Surrogate-model predictions

When the interstitial Mn atom in the +2 charge state in GaP (F-43m) (zinc-blende) is calculated with ML-predicted HSE06, the hopping barrier for long-range diffusion is 0.9 eV.
We ran surrogate r2SCAN on the F interstitial in the +1 charge state in anatase TiO2 and found that its migration energy is 1.57 eV.
When Fe_int in the +2 charge state in ZnO (wurtzite) is calculated with surrogate HSE06, the diffusion barrier is 0.89 eV.
We ran ML-predicted HSE06 on the +2 state of Pd_int in SiO2 (P3221) (α-quartz) and found that its rate-limiting migration barrier is 0.4 eV.
When interstitial Al, q = -1 in bixbyite Y2O3 is calculated with surrogate HSE06, the activation energy for migration is 1.33 eV.
We ran ML-predicted r2SCAN on interstitial La diffusion in Cu2O (Pn-3m) (cuprite, charge +3) and found that its hopping barrier for long-range diffusion is 0.9 eV.
We ran ML-estimated r2SCAN on migration of interstitial Bi in AlAs (F-43m) (zinc-blende, charge -1) and found that its diffusion barrier is 1.15 eV.
When Ta migration by the vacancy mechanism in Ag (Fm-3m) (fcc, on Ag's site, paired with a vacancy of Ag) is calculated with estimated r2SCAN, the long-range migration barrier is 0.67 eV.
When vacancy-mediated Se_O (V_O partner) in the +2 charge state in MgO (Fm-3m) (rock-salt) is calculated with surrogate HSE06, the activation energy for migration is 2.71 eV.
We ran ML-r2SCAN on Ta interstitial in the +1 charge state in SiC (P63mc) (4H) and found that its migration enthalpy is 2.4 eV.
When Cr(i) with charge 0 in BN (F-43m) (zinc-blende) is calculated with ML-estimated r2SCAN, the long-range migration barrier is 2.23 eV.
When Sr on the Ga site paired with a Ga vacancy, q = -4 in β-Ga2O3 is calculated with surrogate r2SCAN, the activation energy for migration is 2.36 eV.
When diffusing W interstitials carrying total charge +5 in SnO2 (P42/mnm) (rutile) is calculated with surrogate HSE06, the migration enthalpy is 1.51 eV.
When S(i) with charge 0 in rhombohedral YOF is calculated with estimated r2SCAN, the migration barrier is 1.11 eV.
We ran ML-predicted r2SCAN on vacancy-assisted Ge on Zn sites (with V_Zn) in charge state 0 in ZnSe (F-43m) (zinc-blende) and found that its rate-limiting migration barrier is 1.74 eV.
We ran surrogate r2SCAN on Fe_In–V_In pair in charge state +2 in In2O3 (Ia-3) (bixbyite) and found that its migration enthalpy is 2.88 eV.